These calculated values have been blurred a little, so none is exact

* monoclinic HfO2 (P21/c), Si substituting for Hf next to interstitial N: approximate HSE06 (remark: N_i can rearrange into a lower defect) binding energy, neutral complex from neutral partners 1.06 eV